ML-r²SCAN+rVV10 with HSE06 band edges gives Os(0001) on top of Na₂O(110) a barrier height ΦBn of 0.80 eV.